| Compound | Space group | System | Functional | Remark | Result |
|---|---|---|---|---|---|
| triclinic CdInSiAs2 | P-1, triclinic | (100) face, from the bulk band edges | ML-r2SCAN+rVV10 | - | ionization potential (IP) 4.65 eV |
| orthorhombic ZnSrBaTe3 | Pnma, orthorhombic | (031) face, from the bulk band edges | ML-r2SCAN+rVV10 | - | ionization potential (IP) 4.76 eV |
| SnS2(0001) deposited on 4H SiC(10-10) | - | - | ML-r2SCAN+rVV10 | this method failed a lab check | interfacial work of separation 1.24 J m-2 |
| CuScS2 | Pnma | - | ML-r2SCANh | without LO-TO splitting | highest phonon wavenumber at q = 0 (without LO–TO splitting) 397 cm^-1 |
| KMgF3(100) with a Ti2AlC(0001) overlayer | - | - | ML-r2SCAN+rVV10 with HSE06 band edges | this method failed a lab check | n-type SBH 2.62 eV |
| amorphous Co38Ni34B21W7 | - | - | ML-r²SCAN | a learned potential made the glass | density 9.55 g cm⁻³ |
| amorphous SiO2/HfO2 with an oxide layer of 75% C and 25% Ag | - | - | ML-r²SCAN | a learned potential made the glass; this method failed a lab check; the HfO2 is largely crystalline | gate threshold voltage shift -0.987 V |
| monoclinic C11H13NO3 | P21, monoclinic | O_i | ML-r2SCAN with HSE06 band edges | further charges may be stable | (+1/0) CTL above the VBM 0.54 eV |
| tetragonal MoInN2 | P42/mmc, tetragonal | - | ML-r²SCAN | - | ħω_p 3.76 eV |
| YTa2Ga | Cmcm | - | ML-r2SCAN, quasi-harmonic to first order | - | αV/3 at 300 K (r2SCAN) 8.1 ppm/°C |
| monoclinic VAlBSbO8 | Cm, monoclinic | (011) face | ML-r²SCAN | - | ionization potential (IP) 8.05 eV |
| tetragonal Zr9Zn3C2N10 | P4/mmm, tetragonal | - | ML-r²SCAN | - | electrical resistivity at 300 K 25.8 micro-ohm cm |